crystal & space group & case & theory & result \\
\hline
Sr$_2$Cu$_2$OPo$_2$F$_2$ & I4/mmm, tetragonal & 300 K & ML-DFT (r2SCAN) & κ$_L$ (isotopically pure) 1.1 W/(m K) \\
Li$_2$CoSnS$_4$ & I$\bar{4}$2m, tetragonal & 300 K & ML-DFT (r2SCAN) & κ$_L$ (isotopically pure) 12 W/(m K) \\
Hf$_3$Sn$_5$O$_{16}$ & C2, monoclinic & temperature: 300 & ML-DFT (r2SCAN) & lattice contribution to the thermal conductivity at 300 K (directional average, single isotope per element, r2SCAN + BTE) 12 W/(m K) \\
K$_2$Te & Pnma, orthorhombic & 300 K & ML-r²SCAN+rVV10 & κ$_L$ (isotopically pure) 0.6 W/(m K) \\
Ca$_5$Bi$_2$O$_9$Cl$_2$ & I$\bar{4}$m2, tetragonal & 300 K & ML-DFT (r2SCAN) & κ$_L$ (isotopically pure) 2.4 W/(m K) \\
rhombohedral CaUO$_4$ & - & - & ML-DFT (r2SCAN) & lattice contribution to the thermal conductivity at 300 K (directional average, single isotope per element, r2SCAN + BTE) 9 W/(m K) \\
ordered RbCd$_{0.5}$Zn$_{0.5}$P & P$\bar{6}$m2, hexagonal & 300 K & ML-r²SCAN+rVV10 & κ$_L$ (isotopically pure) 3.0 W/(m K) \\
GdYO2Br2 & P4mm & - & ML-DFT (r2SCAN) & lattice contribution to the thermal conductivity at 300 K (directional average, single isotope per element, r2SCAN + BTE) 5 W/(m K) \\
LuMgAlSe$_4$ & Imma, orthorhombic & 300 K & ML-DFT (r2SCAN) & κ$_L$ (isotopically pure) 5 W/(m K) \\
KIrS$_2$ & P$\bar{3}$m1, trigonal & 300 K & ML-r²SCAN+rVV10 & κ$_L$ (isotopically pure) 14 W/(m K) \\
C$_2$H$_5$BrN$_6$PbS & P2$_1$/c, monoclinic & - & ML-DFT (r2SCAN) & lattice contribution to the thermal conductivity at 300 K (directional average, single isotope per element, r2SCAN + BTE) 0.9 W/(m K) \\
Cu$_5$MnF$_{12}$ & C2/m, monoclinic & 300 K & ML-DFT (r2SCAN) & κ$_L$ (isotopically pure) 2.0 W/(m K) \\